Surrogate-model predictions for possibly hypothetical materials (not first-principles results)

| compound | space group | system | functional | remark | result |
|---|---|---|---|---|---|
| ScInTe3 | Cmc21 | Hf substitutional on Sc | ML-HSE | further charges may be stable | donor level (0/+1) above E_v 0.99 eV |
| amorphous ScSrAlON (19.8 at.% Sc, 18 at.% Sr, 8.3 at.% Al, 41.5 at.% O and 12.4 at.% N) | - | - | ML-r²SCAN+rVV10 | a learned potential made the glass | density 3.99 g/cm3 |
| Rb3AuS2 | R-3c | - | ML-r²SCAN+rVV10 | - | effective mass of a hole (m*_h) 7.8 m_e |
| PbTe (100)/BiOF (001) stack | - | - | ML-r²SCAN+rVV10 | this method failed a lab check | W_sep 0.39 J/m^2 |
| LaGa0.75Lu0.25O3/KTaO3 on AgSbO3(001) | - | - | an ML model of a dielectric-dependent hybrid + spin-orbit coupling | this method failed a lab check | valence band step from the second layer to the first layer 0.39 eV |
| amorphous silicon gallium indium oxide (Ga/(Si+Ga+In) = 0.33, In/(Si+Ga+In) = 0.2) | - | - | ML-r²SCAN+rVV10 | a learned potential made the glass | formation energy per atom -2.41 eV per atom |
| Mg2FeNbO6 | Fm-3m | (110) slab, from the bulk band edges | ML-HSE | - | ionization energy 7.76 eV |
| interface of Ge0.90625Sn0.09375 with GaAs on a (110) Ge substrate | - | - | ML-HSE06 + spin-orbit coupling | this method failed a lab check | conduction band step from the first layer to the second layer 0.15 eV |